About these data: all values are estimated by a machine-learned model of the named method and are neither calculated nor measured. Some random noise has been added.

The entry for a single Ni interstitial located at the SiGe(001)/Y boundary (remark: an idealized interface) records the ML-predicted r2SCAN segregation energy per atom (most stable interface position minus a position inside the semiconductor) as -2.0 eV.
With exchange and correlation described by ML-predicted r2SCAN, the dopant segregation energy for one Pd atom in an interstitial position at the interface between TaC (rock salt) and SiGe(001) (remark: an idealized interface) is about -1.8 eV.
Next is the 1NN complex of O substituting for Ge with Cr substituting for Si in SiGe, ordered as zinc blende (the real alloy is random) (remark: all defects neutral), where ML-predicted HSE06 puts the defect-defect binding energy at 2.36 eV.
At the ML-predicted r2SCAN level, the minimum segregation energy (interface minus semiconductor interior, at the most favourable site) for Be on the Si sublattice at the interface between amorphous Tm0.7Al0.3O0.91N0.39 and SiGe3(001) (remark: an idealized interface; a learned potential made the glass) is 0.0 eV.
For Br on the S sublattice immediately neighbouring a single Mn interstitial in MoS2 (P63/mmc), ML-predicted HSE06 gives the neutral-pair binding energy as about -0.1 eV.
The ML-predicted r2SCAN functional places the segregation energy for a single S atom replacing Si located at the SiGe(001)/Cr3Ge boundary (remark: an idealized interface) at -2.37 eV.
Density functional theory with ML-predicted HSE06 puts the defect-pair binding energy (all species neutral, positive for attraction) for the Li interstitial and one vanadium atom in place of a host Be atom in adjacent positions in the wurtzite BeO lattice at 1.0 eV.
The defect-defect binding energy obtained with ML-predicted HSE06 for the first-neighbour pair formed by an interstitial Cu atom and interstitial Co in germanium (remark: all defects neutral) is 0.7 eV.
For B at an interstitial site at the buried interface of ZrGe-covered Si(001) (remark: an idealized interface), ML-predicted r2SCAN gives the segregation energy as -4.8 eV.
Our ML-predicted r2SCAN estimate of the relaxed work of adhesion for the W(110)/TiN(110) (rock salt structure) boundary decorated with F at a coverage of 0.23 ML (remark: not checked against measurements) is 1.2 J/m2.
In the ML-predicted r2SCAN description of substitutional N in the interfacial region of NbCr2/Si(111) (remark: an idealized interface), the dopant segregation energy (positive if the dopant prefers the semiconductor interior to every interface site) is -2.0 eV.
For the relaxed separation work of LaScO3(001) (orthorhombic perovskite structure) coated with Mo(110), with P at 3/4 monolayer coverage at the boundary (remark: not checked against measurements), ML-predicted r2SCAN yields about 0.9 J/m2.
Note on the vacancy-dopant cluster Be3NV in silicon: total binding energy (fully separated minus clustered, neutral charge states throughout) with ML-predicted HSE06 is 6.8 eV.
The short answer is that the ML-predicted r2SCAN+rVV10 work of adhesion (energy per area to part the interface into relaxed surfaces, leaving the impurity where the energy is lower) for the TiN(001)/β-YF3-type YF3(010) stack with a sheet density of 6.3e14 C atoms per cm² between the layers (remark: this method failed a lab check: a work of adhesion's change between two substrates) is 0.40 J/m².
